Task: estimate the ML-r2SCAN meta-GGA result for the Cu–Ge antisite pair in YCu4Ge2 (space group P4_2/mnm, no. 136) (charge: 0).
Answer: ΔE for site exchange of a nearby atom pair 1.1 eV

Q: What does ML-DD-RSH-CAM give for Vac_C in C14H14N2O2S (space group P-1, no. 2) (remark: further charges may be stable)?
A: The E(0/-) - E_VBM is 4.0 eV.

Q: What does ML-r²SCAN+rVV10 with HSE06 band edges give for Au(001) on KBr(001) (rock salt structure)?
A: The n-type Schottky barrier is 2.9 eV.

Task: estimate the ML-HSE06 with spin–orbit coupling result for an InAsSb (Sb fraction 0.125)/InGaSb (In fraction 0.0625) heterostructure, coherently strained to (001)-oriented GaAs (remark: this method failed a lab check).
Answer: conduction band lineup (In0.0625Ga0.9375Sb measured from InAs0.875Sb0.125) 0.7 eV